{"formula": "NbCrN/α-Ga2O3(0001) Schottky contact", "xc": "ML-r2SCAN with HSE06 band edges", "remark": "this method failed a lab check", "Schottky barrier to the conduction band [eV]": 0.49}
{"formula": "PtGa2 on AlP(001)", "xc": "ML-r2SCAN with HSE06 band edges", "remark": "this method failed a lab check", "Schottky barrier to the conduction band [eV]": 0.87}
{"formula": "ScGa2/SiGe(001) Schottky contact", "xc": "ML-r2SCAN with HSE06 band edges", "remark": "this method failed a lab check", "Schottky barrier to the conduction band [eV]": 0.34}
{"formula": "Hf2Cu/diamond(110) Schottky contact", "xc": "ML-r2SCAN with HSE06 band edges", "remark": "this method failed a lab check", "Schottky barrier to the conduction band [eV]": 4.36}
{"formula": "MoP on CdTe(110)", "xc": "ML-r2SCAN with HSE06 band edges", "remark": "this method failed a lab check", "Schottky barrier to the conduction band [eV]": 0.23}
{"formula": "LaPt5/diamond(001) Schottky contact", "xc": "ML-r2SCAN with HSE06 band edges", "remark": "this method failed a lab check", "Schottky barrier to the conduction band [eV]": 4.32}
{"formula": "V3B2/diamond(111) Schottky contact", "xc": "ML-r2SCAN with HSE06 band edges", "remark": "this method failed a lab check", "Schottky barrier to the conduction band [eV]": 4.05}
{"formula": "HfGa3 on H-terminated diamond(001)", "xc": "ML-r2SCAN with HSE06 band edges", "remark": "this method failed a lab check", "Schottky barrier to the conduction band [eV]": 4.91}
{"formula": "LaPb3 on ZnO(10-10)", "xc": "ML-r2SCAN with HSE06 band edges", "remark": "this method failed a lab check", "Schottky barrier to the conduction band [eV]": -0.27}
{"formula": "TiAl2/ZnO(0001) Schottky contact", "xc": "ML-r2SCAN with HSE06 band edges", "remark": "this method failed a lab check", "Schottky barrier to the conduction band [eV]": -0.80}
{"formula": "AuGa2/AlN(0001) Schottky contact", "xc": "ML-r2SCAN with HSE06 band edges", "remark": "this method failed a lab check", "Schottky barrier to the conduction band [eV]": 2.39}
{"formula": "W2B/AlAs(001) Schottky contact", "xc": "ML-r2SCAN with HSE06 band edges", "remark": "this method failed a lab check", "Schottky barrier to the conduction band [eV]": 0.87}
{"formula": "ZrCr2/α-Ga2O3(0001) Schottky contact", "xc": "ML-r2SCAN with HSE06 band edges", "remark": "this method failed a lab check", "Schottky barrier to the conduction band [eV]": 0.20}
{"formula": "Hf5Ga3/GaN(000-1) Schottky contact", "xc": "ML-r2SCAN with HSE06 band edges", "remark": "this method failed a lab check", "Schottky barrier to the conduction band [eV]": 0.78}
{"formula": "LaSe/Ga2AsSb(110) Schottky contact", "xc": "ML-r2SCAN with HSE06 band edges", "remark": "this method failed a lab check", "Schottky barrier to the conduction band [eV]": 0.22}
{"formula": "YS/Si(110) Schottky contact", "xc": "ML-r2SCAN with HSE06 band edges", "remark": "this method failed a lab check", "Schottky barrier to the conduction band [eV]": 0.73}